A fitted model's guesses for real and hypothetical materials

Ca<sub>3</sub>Ge<sub>2</sub>O<sub>7</sub> (Cmc2<sub>1</sub>, #36)
functional: ML-DFT (r2SCAN)
m<sub>h</sub>*: 5.8 m_e

AsIrCl6 (C2)
functional: ML-r2SCAN+rVV10
m<sub>h</sub>*: 2.53 m_e

RbLa<sub>2</sub>Ti<sub>2</sub>NbO<sub>10</sub> (P4mm, #99)
functional: ML-DFT (r2SCAN)
m<sub>h</sub>*: 3.18 m_e

Nb<sub>3</sub>Te<sub>4</sub>Se<sub>3</sub>I<sub>2</sub>Br<sub>6</sub> (R3, #146)
functional: ML-HSE06 with spin-orbit coupling where it matters, averaged at 300 K, over all directions
average effective mass of holes with the HSE06 hybrid functional: 3.7 m_e

Mn<sub>3</sub>Cr<sub>2</sub>In<sub>4</sub>Pb<sub>3</sub>I<sub>18</sub> (P2<sub>1</sub>/m, #11)
functional: ML-r2SCAN+U+rVV10
m<sub>h</sub>*: 1.83 m_e

Li2TiGe3S9 (P2/m)
functional: ML-r2SCAN+rVV10
m<sub>h</sub>*: 1.35 m_e

RbY(BH<sub>4</sub>)<sub>4</sub> (I4<sub>1</sub>/a, #88)
functional: ML-DFT (r2SCAN)
m<sub>h</sub>*: 8.1 m_e

Co<sub>3</sub>O<sub>5</sub>F (P-1, #2)
functional: ML-r2SCAN+U
m<sub>h</sub>*: 2.45 m_e

Ti(N<sub>3</sub>)Cl<sub>3</sub> (titanium azide trichloride) (P-1, #2)
functional: ML-r2SCAN+rVV10
m<sub>h</sub>*: 6.3 m_e

C<sub>7</sub>H<sub>14</sub>PN<sub>4</sub>S<sub>2</sub> (P2<sub>1</sub>, #4)
functional: ML-r2SCAN+rVV10
m<sub>h</sub>*: 9.5 m_e

AgSc<sub>2</sub>O<sub>2</sub>(PO<sub>4</sub>) (P4<sub>2</sub>/mcm, #132)
functional: ML-r2SCAN+rVV10
m<sub>h</sub>*: 4.1 m_e

MnCrCu<sub>6</sub>PbW<sub>7</sub>O<sub>32</sub> (P1, #1)
functional: ML-r2SCAN+U
m<sub>h</sub>*: 10.3 m_e

K4AuO4 (I4/m)
functional: ML-DFT (r2SCAN)
m<sub>h</sub>*: 9.5 m_e

rubidium potassium beryllium chloride RbKBe<sub>2</sub>Cl<sub>6</sub> (C2/c, #15)
functional: ML-r2SCAN+rVV10
m<sub>h</sub>*: 6.2 m_e

BaWO<sub>4</sub> (barium tungsten oxide) (P2/c, #13)
functional: ML-DFT (r2SCAN)
m<sub>h</sub>*: 3.21 m_e

Ga2Mo2O5(SeO3)2 (Pnma)
functional: ML-DFT (r2SCAN)
m<sub>h</sub>*: 7.0 m_e